{"formula": "tetragonal intermetallic Ca2IrAl", "sg": "#122", "xc": "ML-r2SCAN meta-GGA", "width of the hyperbolic frequency range [eV]": 0.000}
{"formula": "TaNb2C6", "sg": "C222", "xc": "ML-r2SCAN meta-GGA", "estimated E_g (with SOC) [eV]": 0.01}
{"formula": "monoclinic Al2Br3F6In3O3", "sg": "#9", "xc": "ML-r²SCAN + spin-orbit coupling", "conduction-band spin-splitting coefficient α [eV Å]": 0.0876}
{"formula": "Mg14ZnNiO16", "sg": "P4/mmm", "xc": "ML-r²SCAN+U", "highest LO phonon frequency at Γ [cm^-1]": 695}
{"formula": "orthorhombic intermetallic CaPdCu3", "sg": "#63", "xc": "ML-r2SCAN meta-GGA", "absorptive part of the interband relative permittivity at 1.25 eV": 23.2}
{"formula": "I4/mmm TiAl3(101) on Fd-3m Si(100)", "xc": "ML-r²SCAN+rVV10 with HSE06 band edges", "remark": "this method failed a lab check", "p-type SBH [eV]": 0.64}
{"formula": "monoclinic Sr2GaSnN (strontium gallium tin nitride)", "sg": "#11", "xc": "ML-r2SCAN meta-GGA", "13 component of the elastic stiffness tensor in Voigt notation [GPa]": 26}
{"formula": "cubic intermetallic AlInCu2Ni8", "sg": "#216", "case": "neutral indium monovacancy, In-rich regime", "xc": "ML-r2SCAN meta-GGA", "ΔM_tot [Bohr magnetons]": 0.95}